Ti3Cd4Ge3O16 (C2/m) | ML-DFT (r2SCAN) | r2SCAN high-frequency relative permittivity: 4.60
SnHf3N2 (P63/mmc), point defect Vac_Sn[0], tin-rich environment | ML-DFT (r2SCAN) | formation energy: 1.45 eV
AlZnLaTe3 (Pmma) | ML-r2SCAN+rVV10 | me*: 0.44 m_0
MnPt6Cu (P-1) | ML-DFT (r2SCAN) | ΔHf: -0.27 eV/atom